formula, symmetry, case, functional, remark, result
ordered ZnTe0.2Se0.8, "R3m, rhombohedral", temperature: 300, ML-r2SCAN+rVV10, -, "isotopically pure average lattice thermal conductivity at 300 K (r2SCAN, BTE) 12.5 W/m-K"
amorphous Si69Al20Sr11 oxide, -, -, ML-HSE06 hybrid DFT, a learned potential made the glass, predicted gap with tail states 5.67 eV
CaMoS4, "P1, triclinic", temperature: 300, ML-r2SCAN+rVV10, -, "isotopically pure average lattice thermal conductivity at 300 K (r2SCAN, BTE) 1.23 W/m-K"
BiIrMg2O6, "R-3, rhombohedral", -, ML-r2SCAN meta-GGA, -, formation enthalpy -1.71 eV per atom
Ba in Pt at 500 K, -, -, ML-r2SCAN meta-GGA, -, grain boundary segregation free energy -1.99 eV
Ca2CuInNi2Zn2, "Fm-3m, cubic", -, ML-DFT (PBEsol), -, modulus of elasticity in shear 26.1 GPa
Mg3Hf5B8, P-3m1, (11-21) surface, ML-r2SCAN meta-GGA, -, E_vac − E_F 3.89 eV
O4SeSi, "Cmcm, orthorhombic", substitutional C impurity at the O site (CO), ML-r2SCAN with HSE06 band edges, further charges may be stable, (+1/0) thermodynamic transition level above the valence band edge 2.48 eV
AuCsS2 (10-14) surface, "R-3c, rhombohedral", from the bulk band edges, ML-r2SCAN meta-GGA, -, IP 5.18 eV
BaGe2O7Pd2, "Pnma, orthorhombic", -, ML-r2SCAN meta-GGA, -, hole effective mass m_h* 3.3 mₑ
Cs4Cu2In2Li4S3Se5, "C2, monoclinic", -, ML-r2SCAN meta-GGA, -, ε_∞ (r2SCAN) 4.80
amorphous silicon yttrium oxide (Si0.88Y0.12O1.94), -, -, ML-r2SCAN meta-GGA, a learned potential made the glass, predicted gap with tail states 4.96 eV